# Machine-learning estimates for possibly hypothetical materials (not simulated directly)

| compound | space group | theory | result |
|---|---|---|---|
| MnNi4Zn3 | I4/mmm | ML-r2SCAN | cohesive energy per atom 3.53 eV atom⁻¹ |
| orthorhombic ScAlN₂(010) [wurtzite (10-10)] covered by c-BN(110) | - | ML-r²SCAN+rVV10 | interface dipole Δ 2.81 eV |